Estimates for ideal, clean interfaces

With ML-r2SCAN+rVV10, we obtain for cubic YPt₂(100) deposited on orthorhombic SrH₂(100) (remark: this method failed a lab check: work of separation) a work of separation of 1.77 J/m².
With ML-r2SCAN+rVV10, we obtain for C2/m NbSb2(10-1) on P41212 TeO2(100) (remark: this method failed a lab check: work of separation) a work of separation of 0.36 J/m².